At the ML model of a dielectric-dependent hybrid with spin–orbit coupling level, the junction between Ba0.5Pb0.5Zr0.5Hf0.5O3 and SrZrO3, coherently strained to (001)-oriented KTa0.75Sb0.25O3 (remark: this method failed a lab check) shows a conduction-band offset (SrZrO3 minus Ba0.5Pb0.5Zr0.5Hf0.5O3) of 0.96 eV.

At the ML model of a dielectric-dependent hybrid with spin–orbit coupling level, the junction between Ba0.5Sr0.5TiO3 and Ba0.5Pb0.5Zr0.75Ge0.25O3, coherently strained to (001)-oriented Ba0.5Sr0.5TiO3 (remark: this method failed a lab check) shows a conduction-band offset (Ba0.5Pb0.5Zr0.75Ge0.25O3 minus Ba0.5Sr0.5TiO3) of 1.39 eV.